Task: estimate the ML-r²SCAN with spin–orbit coupling result for tetragonal Rb₂CsHTe (P4/mmm).
Answer: r2SCAN gap with the coupling 2.62 eV

Task: estimate the ML-r²SCAN with spin–orbit coupling result for orthorhombic Mn(AsF₃)(AsF₆)₂ (P2₁2₁2₁).
Answer: r2SCAN gap with the coupling 4.41 eV